Machine-learning estimates, not calculations

Within surrogate DFT-HSE06, the Ni interstitial adjacent to a B substitutional on Si in 3C-SiC is found to have a binding energy (positive if they attract) (Fermi level at the valence band's top) of 1.69 eV.
Within ML-estimated DFT-HSE06, a Zn substitutional on Al adjacent to a Se substitutional on O in corundum (Al2O3) is found to have a binding energy (positive if they attract) (Se_O(+2) + Zn_Al(+1) → Se_O–Zn_Al(+3)) of 1.97 eV.
Within ML-estimated DFT-HSE06, the Hf vacancy adjacent to a La substitutional on Hf in monoclinic HfO2 is found to have a binding energy (positive if they attract) (between neutral defects) of 1.35 eV.
Within ML-DFT-HSE06, an Y substitutional on In adjacent to a F substitutional on O in InGaZnO4 (No. 10) (an ordered alloy) is found to have a binding energy (positive if they attract) (Fermi level at the valence band's top) of 0.11 eV.
A K substitutional on Ga adjacent to a B substitutional on Ga in wurtzite GaN was studied in ML-predicted DFT-HSE06, where its binding energy (positive if they attract) (between neutral defects) equals 1.22 eV.
The Cr interstitial adjacent to a F substitutional on O in sinoite (Si2N2O) was studied in ML-estimated DFT-HSE06, where its binding energy (positive if they attract) (between neutral defects) equals 2.37 eV.
Na on Ga's site next to interstitial O in β-Ga2O3 (C2/m) was studied in ML-predicted DFT-HSE06, where its binding energy (positive if they attract) (Na_Ga(-2) + O_i(+1) → Na_Ga–O_i(-1)) equals 1.72 eV.
Within ML-predicted DFT-HSE06, Mg on Ge's site next to interstitial H in α-quartz GeO2 (P3121) is found to have a binding energy (positive if they attract) (Mg_Ge(-2) + H_i(+1) → Mg_Ge–H_i(-1)) of 2.45 eV.
Within estimated DFT-HSE06, the Zn vacancy adjacent to an I substitutional on Se in sphalerite ZnSe is found to have a binding energy (positive if they attract) (I_Se(+1) + v_Zn(-1) → I_Se–v_Zn(0)) of 0.92 eV.
A Nb substitutional on Al adjacent to a Be substitutional on Al in wurtzite AlN was studied in ML-predicted DFT-HSE06, where its binding energy (positive if they attract) (between neutral defects) equals 3.59 eV.
Ta on Ga's site next to a vacancy of As in zinc-blende GaAs (F-43m) was studied in ML-predicted DFT-HSE06, where its binding energy (positive if they attract) (Ta_Ga(+2) + v_As(+1) → Ta_Ga–v_As(+3)) equals -0.07 eV.
Within ML-predicted DFT-HSE06, F on O's site next to interstitial K in α-quartz SiO2 (P3221) is found to have a binding energy (positive if they attract) (between neutral defects) of 4.34 eV.
Within surrogate DFT-HSE06, a substitutional Zn impurity adjacent to a substitutional Mg impurity in diamond cubic Si is found to have a binding energy (positive if they attract) (Mg_Si(+1) + Zn_Si(0) → Mg_Si–Zn_Si(+1)) of 1.82 eV.
Within surrogate DFT-HSE06, a Mg substitutional on In adjacent to a Cl substitutional on O in c-In2O3 is found to have a binding energy (positive if they attract) (Cl_O(+1) + Mg_In(-1) → Cl_O–Mg_In(0)) of 0.85 eV.
Within ML-DFT-HSE06, a Ta substitutional on Al adjacent to a Si substitutional on Al in zinc-blende AlAs (No. 216) is found to have a binding energy (positive if they attract) (between neutral defects) of 0.16 eV.
Within surrogate DFT-HSE06, a Ge substitutional on Zr adjacent to a Cd substitutional on Zr in monoclinic ZrO2 (No. 14) is found to have a binding energy (positive if they attract) (Cd_Zr(-1) + Ge_Zr(0) → Cd_Zr–Ge_Zr(-1)) of 0.48 eV.
Within ML-predicted DFT-HSE06, a substitutional Te impurity adjacent to a substitutional As impurity in Ge-I is found to have a binding energy (positive if they attract) (between neutral defects) of 0.29 eV.
A Sr substitutional on Si adjacent to a B substitutional on Si in beta-Si3N4 was studied in ML-predicted DFT-HSE06, where its binding energy (positive if they attract) (B_Si(-1) + Sr_Si(-1) → B_Si–Sr_Si(-2)) equals 0.55 eV.
Within estimated DFT-HSE06, a S substitutional on O adjacent to a Mo substitutional on La in rhombohedral perovskite LaAlO3 is found to have a binding energy (positive if they attract) (Fermi level at mid-gap) of 0.76 eV.
C on O's site next to Na on Zn's site in wurtzite ZnO (P63mc) was studied in estimated DFT-HSE06, where its binding energy (positive if they attract) (C_O(+4) + Na_Zn(-1) → C_O–Na_Zn(+3)) equals 2.8 eV.
Within estimated DFT-HSE06, C on B's site next to Cl on N's site in h-BN (P63/mmc) is found to have a binding energy (positive if they attract) (C_B(0) + Cl_N(+1) → C_B–Cl_N(+1)) of 2.6 eV.
Within ML-predicted DFT-HSE06, a N substitutional on S adjacent to a N substitutional on S in zinc-blende ZnS (No. 216) is found to have a binding energy (positive if they attract) (Fermi level at the conduction band's bottom) of -0.31 eV.
Within estimated DFT-HSE06, an Y substitutional on Ga adjacent to a Na substitutional on Ga in CuAu-type InGaAs2 (an ordered alloy) is found to have a binding energy (positive if they attract) (Na_Ga(0) + Y_Ga(0) → Na_Ga–Y_Ga(0)) of 0.1 eV.
Within estimated DFT-HSE06, an Y substitutional on Hf adjacent to a W substitutional on Hf in zircon-type HfSiO4 is found to have a binding energy (positive if they attract) (Fermi level at the valence band's top) of 0.29 eV.